Estimates from a network trained on simulations for real and hypothetical materials (not simulated directly)

compound & space group & method & work function [eV] \\
\hline
TiGa₆ (0001) & P6₃/mmc, #194 & ML-r²SCAN & 4.23 \\